Estimated by a model fitted to DFT

m-HfO2, Te-La pair (TeO–LaHf)
functional: ML-predicted hybrid DFT (HSE06)
binding energy (positive if bound) for La_Hf′ + Te_O^{••} → (La_Hf-Te_O)^{•}: 1.19 eV